Machine-learning estimates for possibly hypothetical materials.

[ML-r2SCAN+rVV10] Bi2Mg2Au3 [C2/m]: volume-normalized absorption cross section of a small nanosphere in water (400–700 nm) = 14.0 μm²/μm³
[ML-r2SCAN] Cu8K3Te6 [C2/m]: volume-normalized absorption cross section of a small nanosphere in water (400–700 nm) = 6.73 μm²/μm³
[ML-r2SCAN] Ir3Al [P4/mmm]: volume-normalized absorption cross section of a small nanosphere in water (400–700 nm) = 10.7 μm²/μm³
[ML-r2SCAN] RhCu10FeLa12 [Amm2]: volume-normalized absorption cross section of a small nanosphere in water (400–700 nm) = 20.9 μm²/μm³